Surrogate-model predictions

1. monoclinic hafnium oxide in P21/c, Co_{i}–Ba_{Hf} center: ML-estimated DFT-HSE06 binding energy (positive if they attract) (between neutral defects) 5.07 eV
2. zinc-blende ZnS in F-43m, Ge on Zn's site next to interstitial O: estimated DFT-HSE06 binding energy (positive if they attract) (Fermi level at the valence band's top) 0.14 eV
3. hexagonal lanthanum oxide in P-3m1, H_{i}–Si_{La} center: estimated DFT-HSE06 binding energy (positive if they attract) (Si_La(-1) + H_i(-1) → Si_La–H_i(-2)) 0.56 eV
4. beta-gallium oxide in C2/m, Na_{i}–Se_{O} center: ML-estimated DFT-HSE06 binding energy (positive if they attract) (between neutral defects) 0.08 eV
5. fluorite-type calcium fluoride in Fm-3m, diffusion of the Si_{Ca}-Va_{Ca} complex, q = -2: ML-DFT-HSE06 migration barrier 1.77 eV
6. alpha-Al2O3 in R-3c, As on O's site next to Hf on Al's site: surrogate DFT-HSE06 binding energy (positive if they attract) (As_O(-1) + Hf_Al(+1) → As_O–Hf_Al(0)) 1.1 eV
7. HfZrO4 (HZO) in Pc, Mn_{Hf}–Lu_{Zr} center, ordered alloy structure: ML-estimated DFT-HSE06 (remark: shallow levels aren't counted) transition level above valence band (-2/-3) 3.04 eV
8. zincblende boron nitride, Si_{B}–Br_{N} center: ML-predicted DFT-HSE06 binding energy (positive if they attract) (between neutral defects) 1.65 eV